compound  space group  functional  phonon contribution to the Helmholtz free energy (T = 600 K) [meV per atom]
Ba₁₀(AsO₄)₆S  P3̄  ML-r2SCAN  -95
CaZn₇(O₂)₈  Cmce  ML-r2SCAN  -50
CdHg2Te6  P63/mmc  ML-r2SCAN+rVV10  -278
PtSn4-type IrSn₄  -  ML-r2SCAN  -214
ZrSc₂Ag₂Te₃S₃  P1  ML-r2SCAN  -186
Cd3Cu2O4Br2  I4/mmm  ML-r2SCAN+rVV10  -126
Sr₃Ta₁₄RuO₂₁  P4mm  ML-r2SCAN  -69
BaAgCuSe₂  Cmme  ML-r2SCAN+rVV10  -244